Predictions of a model fitted to DFT for known or invented materials (not first-principles results)

When BaKBAs2O8 (space group Cc) is calculated with ML-HSE06, the formation energy is -2.03 eV/atom.

When UO(AsO4) (space group C2/c) is calculated with ML-r²SCAN+U, the formation energy is -2.50 eV/atom.